## tetragonal Ge2Ni9Si in P4/mmm, No. 123
ML-DFT-r2SCAN results
magnitude of the spin polarisation P at the Fermi energy: 50.3 %